* PbSn₀.₂₅Zr₀.₇₅O₃/PbSnO₃ heterostructure grown on BaSnO₃(001): an ML model of a dielectric-dependent hybrid + SOC (remark: this method failed a lab check) ΔEc (PbSnO₃ relative to PbZr₀.₇₅Sn₀.₂₅O₃) -0.68 eV
* film of crystalline Mo₃TiC₄ on a-ZrO₂, interfacial oxygen 7 nm⁻²: ML-r²SCAN (remark: a learned potential made the glass) unrelaxed interfacial separation energy per unit area 3.03 J m⁻²
* Fe–Hf–Co glass (76 at.% Fe, 15 at.% Hf and 9 at.% Co): ML-r²SCAN (remark: a learned potential made the glass) ρ 9.36 g/cc
* Rh, dilute solid solution of manganese: ML-r²SCAN dissolution energy from the elemental solute -0.84 eV
* Ag₂NaAsS₄ in I-42m, neutral S vacancy, S-rich: ML-r2SCAN+rVV10 defect formation energy 0.90 eV
* Os (0001)–ML antimonene interface: ML-r2SCAN+rVV10 unrelaxed separation energy per unit area 1.84 J m⁻²
* film of largely disordered SiNb on a-HfO₂, interfacial oxygen 2 nm⁻²: ML-r²SCAN (remark: a learned potential made the glass; this method failed a lab check) effective workfunction Φ_eff 4.17 eV
* Al (111)–ML TiS₃ interface: ML-r2SCAN+rVV10 unrelaxed separation energy per unit area 1.41 J m⁻²
* NiKP₄O₁₂ in C2/c: ML-HSE06 estimated bandgap 2.08 eV
* amorphous W63Sn28Al9 oxynitride with 23% N: ML-r2SCAN with HSE06's shift (remark: a learned potential made the glass; this method failed a lab check) estimated E_Tauc 3.28 eV
* SrVO₃/GaAs (110): ML-r²SCAN areal energy density of the interface -0.14 J m⁻²
* Hg₃Fe₂Al₄Rb₃Br₂₄ in P-1: ML-r2SCAN+U mh* 16.1 m₀